# Estimates from a network trained on simulations for real and hypothetical materials

| Compound | Symmetry | Functional | Estimated electronic band gap [eV] |
|---|---|---|---|
| LuLiS2 | R-3m | ML-GW (G0W0@HSE06) | 3.9 |